# A fitted model's guesses for real and hypothetical materials (not calculations)

RbNdS2(10-14) (R-3m) grown on CsO(011) (Immm) | ML-r2SCAN+rVV10 with HSE06 band edges (remark: 4f levels left out) | conduction band lineup (RbNdS2 measured from CsO): -2.0 eV
Cu2ZnSiS4(010) (Pmn2_1) grown on SnO2(100) (P4_2/mnm), coincidence cell 3 | ML-r2SCAN+rVV10 with HSE06 band edges | conduction band lineup (Cu2ZnSiS4 measured from SnO2): 2.6 eV
GaSb(110) (F-43m) grown on CuGaS2(110) (I-42d), coincidence cell 2 | ML-r2SCAN+rVV10 with HSE06 band edges | conduction band lineup (GaSb measured from CuGaS2): -0.5 eV
BiInO3(010) (Pna2_1) grown on RbO(001) (Immm) | ML-r2SCAN+rVV10 with HSE06 band edges | conduction band lineup (BiInO3 measured from RbO): -2.1 eV
ZnAs(001) (Pbca) grown on MgO(100) (Fm-3m) | ML-r2SCAN+rVV10 with HSE06 band edges | conduction band lineup (ZnAs measured from MgO): -3.8 eV
Fm-3m Ar(110) on P42/mnm NiF2(110), fit 2 | ML-r2SCAN+rVV10 with HSE06 band edges | conduction band lineup (Ar measured from NiF2): 2.7 eV
P63/mmc WS2(0001) on I4/mmm Sr4As2O(001) | ML-r2SCAN+rVV10 with HSE06 band edges | conduction band lineup (WS2 measured from Sr4As2O): -1.0 eV
Fm-3m KBr(100) on Pnnm InS(100) | ML-r2SCAN+rVV10 with HSE06 band edges | conduction band lineup (KBr measured from InS): 3.6 eV
NaF(100) (Fm-3m) grown on SnSe2(0001) (P-3m1) | ML-r2SCAN+rVV10 with HSE06 band edges | conduction band lineup (NaF measured from SnSe2): 5.4 eV
PbI2(0001) (P6_3mc) [4H polytype] grown on CuGaS2(110) (I-42d) | ML-r2SCAN+rVV10 with HSE06 band edges | conduction band lineup (PbI2 measured from CuGaS2): -0.7 eV
Sr2Nb2O7(010) (Cmc2_1) grown on Lu2Ti2O7(110) (Fd-3m) | ML-r2SCAN+rVV10 with HSE06 band edges | conduction band lineup (Sr2Nb2O7 measured from Lu2Ti2O7): -0.7 eV
La2SiO5(010) (P2_1/c) grown on CrN(100) (Fm-3m) | ML-r2SCAN+rVV10 with HSE06 band edges | conduction band lineup (La2SiO5 measured from CrN): 1.9 eV